Estimated by a model fitted to DFT

ML-predicted HSE06 run on monoclinic Ga2O3, Cu_Ga-K_i pair finished: energy lowering upon pairing, Cu_Ga(-1) + K_i(+1) → Cu_Ga–K_i(0) = 0.86 eV
ML-estimated HSE06 run on monoclinic HfO2, complex of one Zr atom in place of a host Hf atom and Ni at a site normally held by Hf at nearest-neighbour separation finished: binding energy (positive if they attract) (Ni_Hf(0) + Zr_Hf(0) → Ni_Hf–Zr_Hf(0)) = 0.02 eV
surrogate HSE06 run on monoclinic ZrO2, nearest-neighbour configuration of the Be_Zr substitutional defect and Ca on the Zr sublattice (remark: shallow levels aren't counted) finished: -1/-2 thermodynamic level (from VBM) = 1.42 eV
ML-predicted HSE06 run on rutile SnO2, Te-on-O substitution as a nearest neighbour of Mg on the Sn sublattice (remark: shallow levels aren't counted) finished: energy of the +4/+2 transition above the valence band top = 0.98 eV
ML-predicted HSE06 run on SiC [P63mc], substitutional As on the Si sublattice diffusing with a Si vacancy carrying total charge +3, 4H finished: migration barrier = 6.74 eV
estimated HSE06 run on α-quartz SiO2 [P3221], F interstitial paired with interstitial Li (remark: shallow levels aren't counted) finished: ε(0/-2) referenced to the valence band edge = 7.61 eV
surrogate HSE06 run on β-Si3N4, interstitial Mn atom and Mg occupying one Si site side by side (remark: shallow levels aren't counted) finished: CBM-referenced depth of ε(-1/-2) = 1.24 eV
surrogate HSE06 run on theta-Al2O3, complex of the Hf-on-Al substitution and Sc at a site normally held by Al at nearest-neighbour separation (remark: shallow levels aren't counted) finished: position of the 0/-1 level above the VBM = 5.55 eV